* ordered Cs0.5KRb0.5PtS2 (Imm2): ML-r²SCAN+rVV10 hole mass (along c) 8.9 m_e
* NbFeSeO6 (Pnma): ML-r²SCAN+U hole mass (along c) 8.5 m_e
* Al2BH3O6 (P3m1): ML-r²SCAN+rVV10 hole mass (along c) 8.9 m_e
* RbLa2Ti2VO10 (P4mm): ML-r²SCAN hole mass (along c) 17.8 m_e
* CrPaO5 (C2): ML-r²SCAN hole mass (along c) 3.5 m_e
* Tl2Mg3Cl8 (C2/m): ML-r²SCAN+rVV10 hole mass (along c) 1.55 m_e
* C42H22Br8O2 (C2): ML-r²SCAN+rVV10 hole mass (along c) 3.1 m_e
* Ca2IClF2 (R-3m): ML-r²SCAN+rVV10 hole mass (along c) 22.3 m_e
* BeZnGeS4 (Ccce): ML-r²SCAN hole mass (along c) 0.96 m_e
* Ba4Bi3P7O26 (Amm2): ML-r²SCAN hole mass (along c) 7.3 m_e
* Nd3AsO7 (Pnma): ML-r²SCAN hole mass (along c) 5.4 m_e
* BaBe2P2 (I4/mmm): ML-r²SCAN hole mass (along c) 0.89 m_e
* Rb3CaMg2F9 (P-3m1): ML-r²SCAN hole mass (along c) 7.9 m_e
* TlSnAsF6 (P3): ML-r²SCAN hole mass (along c) 2.61 m_e
* CaLaInS3 (Pnma): ML-r²SCAN hole mass (along c) 0.73 m_e
* K3Na5In2Te3Br22 (P-1): ML-r²SCAN+rVV10 hole mass (along c) 6.4 m_e